Estimates, from a fitted model

Columns: ML-estimated band gap [eV]; ML-estimated volume per atom [Å³ per atom]; ML-estimated thermal conductivity [W m⁻¹ K⁻¹]
KBaAsS4 | 2.9 28.0 1.14
CuNdSeO | 2.7 17.50 2.22
Mn0.06TePb0.94 | 0.37 32.7 1.68
RbZn1.9Ni0.1BCl2O3 | 5.7 21.3 2.22
NdK3P2O8 (C2/m, #12) | 7.2 14.69 1.54
V2Te2S0.45O8.55 | 2.1 13.11 1.83
CuTiCs2Se4 | 1.6 32.1 0.73
FeCuMo3O8 | 0.9 11.04 3.39